Calculated results with some random noise added

Calculations on the In_Ga-Si_Ga pair in β-Ga2O3 with approximate HSE06 yield a binding energy in the neutral charge state of 0.03 eV.